Ca2CrS (space group R-3m) by ML-r2SCAN+rVV10 -> E_coh with spin-orbit coupling 3.80 eV/atom